Properties predicted by machine learning for possibly hypothetical materials (not calculations)

Ca$_{2}$N–Bi$_{2}$Se$_{3}$ monolayer interface | ML-r²SCAN+rVV10 | unrelaxed work of separation: 2.8 J/m²
monolayer SnSe on TiC(100) | ML-r²SCAN+rVV10 | unrelaxed work of separation: 0.7 J/m²
Li2TeO2 (space group Immm), (101) surface | ML-r2SCAN | ionization potential: 4.7 eV
Ti2TaGeAu2 (space group P63/mmc) | ML-r2SCAN | shear modulus: 56 GPa